monoclinic Mn2TlRb2F7 (space group Cc, monoclinic) | ML-r2SCAN | r2SCAN gap without the coupling 3.7 eV